| compound | functional | remark | Φ_m,eff [eV] |
|---|---|---|---|
| crystalline Ru3Sc on amorphous Al2O3 | ML-DFT-r2SCAN | a learned potential made the glass; this method failed a lab check | 4.2 |
| crystalline Ti₃Ta/HfO₂ interface | ML-DFT-r2SCAN | a learned potential made the glass; this method failed a lab check | 3.7 |
| MoZr/HfSiO₄ interface | ML-DFT-r2SCAN | a learned potential made the glass; this method failed a lab check | 3.9 |
| crystalline HfNbN₂/HfSiO₄ interface | ML-DFT-r2SCAN | a learned potential made the glass; this method failed a lab check | 4.8 |
| crystalline Zr3TiN4 on amorphous HfO2 | ML-DFT-r2SCAN | a learned potential made the glass; this method failed a lab check | 3.5 |
| crystalline TaWCo2 on amorphous Al2O3 with 7 O/nm² between them | ML-DFT-r2SCAN | a learned potential made the glass; this method failed a lab check | 4.7 |
| AuCa on amorphous ZrO2 with 2 O/nm² between them | ML-DFT-r2SCAN | a learned potential made the glass; this method failed a lab check | 3.6 |
| crystalline WCu/HfO₂ interface, with 2 interfacial O atoms per nm² | ML-DFT-r2SCAN | a learned potential made the glass; this method failed a lab check | 4.3 |
| HfSb/Al₂O₃ interface, with 7 interfacial O atoms per nm² | ML-DFT-r2SCAN | a learned potential made the glass; this method failed a lab check | 4.3 |
| Au3Fe on amorphous Al2O3 | ML-DFT-r2SCAN | a learned potential made the glass; this method failed a lab check | 4.8 |
| crystalline MoTiN2 on amorphous Al2O3 with 7 O/nm² between them | ML-DFT-r2SCAN | a learned potential made the glass; this method failed a lab check | 6.2 |
| largely disordered Mo₃Lu/Al₂O₃ interface | ML-DFT-r2SCAN | a learned potential made the glass; this method failed a lab check | 3.7 |
| Mo₃La/ZrO₂ interface, with 2 interfacial O atoms per nm² | ML-DFT-r2SCAN | a learned potential made the glass; this method failed a lab check | 3.6 |
| largely disordered IrLu/ZrO₂ interface, with 2 interfacial O atoms per nm² | ML-DFT-r2SCAN | a learned potential made the glass; this method failed a lab check | 3.5 |
| WPd/ZrO₂ interface | ML-DFT-r2SCAN | a learned potential made the glass; this method failed a lab check | 4.3 |
| largely disordered TlTc/ZrO₂ interface | ML-DFT-r2SCAN | a learned potential made the glass; this method failed a lab check | 4.0 |
| Hf₃Ru/SiO₂ interface | ML-DFT-r2SCAN | a learned potential made the glass; this method failed a lab check | 3.7 |
| crystalline VTa on amorphous Al2O3 with 7 O/nm² between them | ML-DFT-r2SCAN | a learned potential made the glass; this method failed a lab check | 4.3 |
| RuIn on amorphous SiO2 | ML-DFT-r2SCAN | a learned potential made the glass; this method failed a lab check | 4.0 |
| MgNb/SiO₂ interface | ML-DFT-r2SCAN | a learned potential made the glass; this method failed a lab check | 3.4 |
| Pt₃Ag/HfSiO₄ interface | ML-DFT-r2SCAN | a learned potential made the glass; this method failed a lab check | 4.9 |
| Fe/HfO₂ interface | ML-DFT-r2SCAN | a learned potential made the glass; this method failed a lab check | 4.2 |
| VOs/HfO₂ interface | ML-DFT-r2SCAN | a learned potential made the glass; this method failed a lab check | 4.0 |
| crystalline Al₃Pt/HfO₂ interface, with 4.5 interfacial O atoms per nm² | ML-DFT-r2SCAN | a learned potential made the glass; this method failed a lab check | 3.5 |